Learned estimates of DFT results for real and hypothetical materials.

Sr2GaRuRh2 in P1 by ML-r2SCAN → states at the Fermi level 0.549 per eV per atom
Ba2MnSnPd9 in P4mm by ML-r2SCAN → states at Fermi level with spin-orbit coupling 0.415 per eV per atom
La9Al3Cd3Se7S14 in C2/c by ML-r2SCAN → electronic polarisability 85 Å³ per formula unit
Li2CdTiO4 in I-42m, at 300 K by ML-r2SCAN → frequency below which heat is carried (90%) 185 cm-1
Rb5AgI6 in C2/m by ML-r²SCAN shifted to the HSE06 gap+SOC → Abbe number 24.7
Co2Si on a SiGe(110) substrate by ML-r²SCAN with HSE06 band edges (remark: this method failed a lab check) → hole barrier 0.38 eV
BaZnSbO in P-1 by ML-r²SCAN+rVV10 → states at Fermi level 0.084 per eV per atom
Li2Sn5W3O20 in Pnc2 by ML-r²SCANh, of the electrons alone, at long wavelengths → refractive index 2.05
Hf4GaN2 in Cmcm by ML-r2SCAN → elastic constant (C33) 336 GPa
TbMg in Cmcm, (010) surface plane by ML-r2SCAN → tensile surface stress averaged over directions 0.60 N/m
Li3In2BiI4Cl8 in P2/m by ML-r²SCAN+SOC → r2SCAN gap with the coupling 1.99 eV
Cu2(OH)3Cl in C2/m by ML-HSE06 → birefringence 0.083